# Machine-learning estimates for real and hypothetical materials (not simulated directly)

compound, space group, case, method, VBM depth below vacuum [eV]
RbAgHfSe₃, Cmcm, "(010) slab, from the bulk band edges", ML-r²SCAN, 2.25